# Surrogate-model predictions

Ca4Mg5Zn35Au4 (Pmmm)
functional: ML-r2SCAN meta-GGA
interband ε2 at 0.5 eV: 145